Approximate values from a learned model for materials that may not exist (not simulated directly)

Within ML-r2SCAN with HSE06 band edges, LaSi on 6H-SiC(0001) (remark: this method failed a lab check) is found to have a Schottky barrier height for electrons of 0.75 eV. A neutral Cu vacancy defect (Vac_Cu) in intermetallic Hf₈RhCu₃ (space group #123) (under copper-rich conditions) was studied in ML-r2SCAN meta-GGA, where its ΔEf equals 1.28 eV. silver iron fluoride (Ag₂FeF₅) (space group #15) (at T = 300 K) was studied in ML-r2SCAN+U, where its lattice thermal conductivity without isotope scattering equals 0.84 W/m-K. Al0.75Ga0.25As/AlAs0.25Sb0.75 on In0.125Al0.875As(110) was studied in ML-HSE06+SOC (remark: this method failed a lab check), where its valence band offset (Al₀.₇₅Ga₀.₂₅As relative to AlAs₀.₂₅Sb₀.₇₅) equals -0.88 eV. Sc5Ir4Al (space group P4/mmm) was studied in ML-r2SCAN meta-GGA, where its ħω_p (r²SCAN) equals 3.32 eV. A neutral N vacancy defect (Vac_N) in lutetium aluminum nitride (Lu₂AlN₃) (space group #36) (under nitrogen-rich conditions) was studied in ML-r2SCAN meta-GGA, where its ΔEf equals 4.29 eV. ZrGa on top of AlSb (110) was studied in ML-r2SCAN with HSE06 band edges (remark: this method failed a lab check), where its Schottky barrier height for electrons equals 0.83 eV. A neutral Sr vacancy defect (Vac_Sr) in strontium indium germanide (Sr₃In₂Ge₄) (space group #12) (under strontium-rich conditions) was studied in ML-r2SCAN meta-GGA, where its ΔEf equals 2.54 eV. single-layer WSi₂N₄/NbN (100) was studied in ML-r2SCAN+rVV10 with HSE06 band edges (remark: this method failed a lab check), where its Schottky barrier height for electrons equals 0.07 eV. Within ML-r2SCAN with hybrid band edges, the a-Ca₀.₉Hg₀.₁O/Ga₂AsSb interface (remark: a learned potential made the glass; this method failed a lab check) is found to have an electron barrier height of 1.20 eV. Within ML-HSE06 hybrid DFT, Ca₂InO₆Sb (space group #146) is found to have an electronic dielectric constant of 3.63. Within ML-r2SCAN meta-GGA, Al₃CuP₂Se₂ (space group #115) is found to have a shear modulus μ of 39.8 GPa. Within ML-r2SCAN, quasi-harmonic to first order, magnesium palladium oxide (MgPdO₂) (space group #131) is found to have an average linear CTE at 300 K (r2SCAN) of 4.9 ×10⁻⁶ K⁻¹. Within ML-r2SCAN with HSE06 band edges, Ni on Cu's site in Cu2BeSiSe4 (space group I-42m) (remark: further charges may be stable) is found to have a (0/-1) charge transition level above the VBM of 1.54 eV. Within ML-r2SCAN+rVV10, the (001) surface plane of intermetallic RhPd (space group #129) is found to have a WF of 5.04 eV. A dilute solid solution of cobalt in Sc (space group #194) was studied in ML-r2SCAN meta-GGA, where its solution energy E_sol (elemental solute reference) equals 0.56 eV.